Values estimated by a neural network:

[ML-r²SCAN+rVV10] amorphous Ga36B35Zn29 oxide (remark: a learned potential made the glass): mass per unit volume = 4.23 g cm⁻³
[ML-r²SCAN+rVV10] amorphous SbTeSe (atomic ratio Sb:Te:Se = 20:26:54) (remark: a learned potential made the glass): mass per unit volume = 5.23 g cm⁻³
[ML-r²SCAN] amorphous Mo3HfAu (remark: a learned potential made the glass): mass per unit volume = 12.77 g cm⁻³
[ML-r²SCAN+rVV10] amorphous Ga16.5In14Zn11.9O57.6 (remark: a learned potential made the glass): mass per unit volume = 5.92 g cm⁻³
[ML-r²SCAN+rVV10] amorphous La21.4B11.7Si5.8O61.2 (remark: a learned potential made the glass): mass per unit volume = 4.99 g cm⁻³
[ML-r²SCAN] amorphous WP (atomic ratio W:P = 74:26) (remark: a learned potential made the glass): mass per unit volume = 15.68 g cm⁻³
[ML-r²SCAN+rVV10] amorphous GaGeS (atomic ratio Ga:Ge:S = 26:4:70) (remark: a learned potential made the glass): mass per unit volume = 2.89 g cm⁻³
[ML-r²SCAN+rVV10] amorphous Sc81Ni19 oxynitride with 54% N (remark: a learned potential made the glass): mass per unit volume = 4.13 g cm⁻³
[ML-r²SCAN+rVV10] amorphous Ge23Te28S49 (remark: a learned potential made the glass): mass per unit volume = 3.69 g cm⁻³
[ML-r²SCAN+rVV10] amorphous Si–Sr–O–N (34 at.% Si, 4.6 at.% Sr, 38.6 at.% O and 22.7 at.% N) (remark: a learned potential made the glass): mass per unit volume = 2.87 g cm⁻³
[ML-r²SCAN+rVV10] amorphous Si–B–O–N (35.2 at.% Si, 3.9 at.% B, 29.8 at.% O and 31 at.% N) (remark: a learned potential made the glass): mass per unit volume = 2.65 g cm⁻³
[ML-r²SCAN+rVV10] amorphous Nb14Hf13.3La4.4O68.3 (remark: a learned potential made the glass): mass per unit volume = 6.61 g cm⁻³
[ML-r²SCAN+rVV10] amorphous Si89B11 oxynitride with 35% N (remark: a learned potential made the glass): mass per unit volume = 2.47 g cm⁻³
[ML-r²SCAN+rVV10] amorphous Si55Lu23Ni22 oxide (remark: a learned potential made the glass): mass per unit volume = 4.48 g cm⁻³
[ML-r²SCAN+rVV10] amorphous Si–Al–O–N (28.7 at.% Si, 8.1 at.% Al, 50.6 at.% O and 12.6 at.% N) (remark: a learned potential made the glass): mass per unit volume = 2.55 g cm⁻³
[ML-r²SCAN+rVV10] amorphous Si22.8W6.9B1.6O68.7 (remark: a learned potential made the glass): mass per unit volume = 3.16 g cm⁻³